Estimated by a model fitted to DFT

TiAl-terminated Ti₃AlC(001) (antiperovskite type)–Ir(111) interface / ML-estimated r²SCAN+rVV10 (remark: this method has passed no lab check, and failed one on pairs that react) / work of separation 4.76 J m-2
film of IrO₂(100) on Na₃OCl(110) / ML-estimated r²SCAN+rVV10 (remark: this method failed a lab check: work of separation) / work of separation 1.31 J m-2
film of Hf₃Te₂(001) on PdGe(011) / ML-estimated r²SCAN+rVV10 / work of separation 0.64 J m-2
Pm-3m TmTl(111) on Fd-3m LaRh2(111) / ML-estimated r²SCAN+rVV10 / work of separation 2.97 J m-2